Rough figures, taken from calculations and perturbed at random

compound & case & functional & remark & result \\
\hline
silicon & As_Si substitution paired with substitutional Pt on the Si sublattice & approximate HSE06 & - & 0/-1 thermodynamic level (from VBM) 1.22 eV \\
low quartz (SiO2) & B replacing a Si atom paired with N on the O site & approximate HSE06 & B_Si–N_O(+3) may not be converged; B_Si–N_O(+2) has rearranged away from the named sites; the host may rearrange around B_Si–N_O(+2); the host may rearrange around B_Si–N_O(+3) & transition level above valence band (+3/+2) -0.18 eV \\